Estimates from a network trained on simulations for known or invented materials (not first-principles results).

Within ML-DFT-r2SCAN, Ba8ZnAg2 (space group C2/m) is found to have a D(EF) of 0.9 per eV per atom. Within ML-DFT-r2SCAN, GeMo6Nb (space group No. 123) is found to have a D(EF) of 0.50 per eV per atom. N14Ni7PSr15Tc (space group No. 12) was studied in ML-r2SCAN+rVV10, where its D(EF) equals 0.24 per eV per atom. Sr14NiSn (space group Amm2) was studied in ML-DFT-r2SCAN, where its D(EF) equals 0.69 per eV per atom. AsGa10In2Sc (space group No. 22) was studied in ML-DFT-r2SCAN, where its D(EF) equals 0.37 per eV per atom. Ba2Pt6GeTe (space group C2/m) was studied in ML-DFT-r2SCAN, where its D(EF) equals 0.33 per eV per atom. Within ML-DFT-r2SCAN, F3Fe3Ge2 (space group No. 12) is found to have a D(EF) of 0.26 per eV per atom. Cu3Mg7 (space group C2/m) was studied in ML-DFT-r2SCAN, where its D(EF) equals 0.27 per eV per atom. YRuSn2 (space group P21/m) was studied in ML-DFT-r2SCAN, where its D(EF) equals 0.38 per eV per atom. Ca3Ru4Si4 (space group No. 217) was studied in ML-DFT-r2SCAN, where its D(EF) equals 0.38 per eV per atom. Zn4AgGa5 (space group R-3m) was studied in ML-DFT-r2SCAN, where its D(EF) equals 0.31 per eV per atom. Within ML-DFT-r2SCAN, CoMn5Ti6 (space group No. 71) is found to have a D(EF) of 0.8 per eV per atom. GeRh2V (space group No. 139) was studied in ML-DFT-r2SCAN, where its D(EF) equals 0.42 per eV per atom. AsY2 (space group No. 62) was studied in ML-DFT-r2SCAN, where its D(EF) equals 0.59 per eV per atom. Within ML-DFT-r2SCAN, Au2Ba5Mg (space group No. 140) is found to have a D(EF) of 0.9 per eV per atom. Y2Pd3Si5 (space group Ibam) was studied in ML-DFT-r2SCAN, where its D(EF) equals 0.25 per eV per atom.